Machine-learning estimates, not calculations

Formula; Space group; Case; Method; Result
La2O3; -; La-site Na with an adjacent La vacancy in the -5 charge state, hexagonal; ML-r2SCAN; migration barrier 1.76 eV
rock-salt MgO; -; Au atom at an interstitial site carrying total charge +3; ML-estimated HSE06; migration energy 1.52 eV
GaAs; -; diffusing Co interstitials [+2], zinc-blende; estimated r2SCAN; energy barrier for diffusion (excluding formation) 0.5 eV
SrTiO3; -; Ni interstitial carrying total charge +4, tetragonal; surrogate r2SCAN; diffusion barrier 2.34 eV
SiC; -; diffusing Ta interstitials, q = +1, 4H; ML-estimated r2SCAN; long-range migration barrier 2.25 eV
Ga2O3; -; Mo atom at an interstitial site with charge +6, β-phase; ML-estimated r2SCAN; hopping barrier for long-range diffusion 1.96 eV
Sc2O3; -; interstitial Ta atoms with charge +1, bixbyite; ML-estimated r2SCAN; long-range migration barrier 2.22 eV
BeO; P63mc; Cu_Be–V_Be complex in charge state -2, wurtzite; surrogate r2SCAN; hopping barrier for long-range diffusion 1.9 eV
fluorite CaF2; -; Be interstitial in the +2 charge state; ML-r2SCAN; kinetic barrier to long-range diffusion 0.9 eV
Hf0.5Zr0.5O2 in hafnia's polar orthorhombic form, with Hf and Zr in alternate (001) planes; -; Cr(i) in charge state +3; surrogate r2SCAN; energy barrier for diffusion (excluding formation) 2.65 eV
Y2O3; -; vacancy-mediated Nb_Y (V_Y partner), q = -1, bixbyite; surrogate r2SCAN; migration barrier 3.35 eV
germanium; -; +1 state of the interstitial K atom; surrogate HSE06; rate-limiting migration barrier 1.39 eV
rutile GeO2; -; Lu interstitial [+3]; ML-estimated r2SCAN; activation energy for migration 1.54 eV
AlN; -; +3 state of Ta_int, wurtzite; ML-r2SCAN; migration barrier 1.78 eV
ZnSe; F-43m; interstitial C diffusion, zinc-blende, charge -2; surrogate HSE06; long-range migration barrier 1.18 eV
MoS2; -; interstitial Te atoms [0], bulk 2H; surrogate r2SCAN; kinetic barrier to long-range diffusion 0.82 eV
HfO2; -; W in interstitial configuration, q = +6, monoclinic; ML-predicted HSE06; migration barrier 2.44 eV
CdTe; -; C_i carrying total charge +2, zinc-blende; surrogate r2SCAN; migration energy 0.75 eV
Si; Fd-3m; vanadium migration by the interstitial mechanism, diamond-cubic, charge +1; ML-estimated r2SCAN meta-GGA; migration barrier 1.42 eV
ZnS; F-43m; Sc(Zn) diffusing via V(Zn), q = -1, zinc-blende; ML-r2SCAN; migration barrier 1.44 eV
TiO2; I41/amd; mobile interstitial Sn in the +2 charge state, anatase; surrogate r2SCAN; migration energy 1.21 eV
bixbyite In2O3; -; Mn_int in charge state +4; surrogate r2SCAN; activation energy for migration 1.33 eV
ZrO2; P42/nmc; interstitial B atoms carrying total charge -1, tetragonal; surrogate HSE06; migration barrier 1.66 eV
Si2N2O; -; +1 state of interstitially diffusing Mn, orthorhombic; ML-estimated HSE06; long-range migration barrier 0.3 eV
Rh; Fm-3m; substitutional Cd on the Rh sublattice diffusing with a Rh vacancy, fcc; surrogate r2SCAN; migration barrier 1.9 eV
LaAlO3; R-3c; +2 state of interstitially diffusing Sr, rhombohedral; surrogate HSE06; activation energy for migration 1.82 eV
WS2; P63/mmc; Si(i) in charge state +4, bulk 2H; ML-HSE06; long-range migration barrier 1.59 eV
Si3N4; P63/m; gallium hopping via vacancies, β-phase, on N's site, paired with a vacancy of N, charge -1; ML-estimated HSE06; migration enthalpy 4.75 eV
NiSi; Pnma; Mo_Si–V_Si pair, orthorhombic; ML-predicted r2SCAN; long-range migration barrier 1.75 eV
YF3; Pnma; mobile interstitial Co in the 0 charge state, orthorhombic; surrogate r2SCAN; migration energy 0.63 eV
ZnTe; F-43m; interstitial copper diffusion, zinc-blende, charge +2; ML-predicted HSE06; migration barrier 0.42 eV
TaN; P-6m2; In hopping via vacancies, WC-type, on N's site, paired with a vacancy of N; ML-predicted r2SCAN; kinetic barrier to long-range diffusion 5.22 eV